These calculated values have been blurred a little, so none is exact

Crystal  Symmetry  System  Functional  Remark  Result
cubic yttria  -  oxygen–zirconium complex (O_i–Zr_Y)  approximate HSE06  -  binding energy E_b (neutral defects, positive if bound) 3.02 eV
zirconium orthosilicate  I41/amd, tetragonal  phosphorus–fluorine complex (P_Si–F_O)  approximate HSE06  -  binding energy E_b (neutral defects, positive if bound) 2.74 eV
rhombohedral LAO  R-3c, rhombohedral  nitrogen–nitrogen complex (N_O–N_O)  approximate HSE06  the host may rearrange around N_O(+2)  binding energy E_b (N_O[2+] + N_O[2+] ⇌ (N_O-N_O)[4+], positive if bound) 3 eV
zinc-blende indium(III) phosphide  F-43m, cubic  nitrogen–cadmium complex (N_P–Cd_In)  approximate HSE06  -  binding energy E_b (Cd_In[−] + N_P[0] ⇌ (Cd_In-N_P)[−], positive if bound) 0.04 eV